Formula, Space group, Theory, E_form [eV/atom]
Be3In2O4, P-421m, ML-r2SCAN, -2.19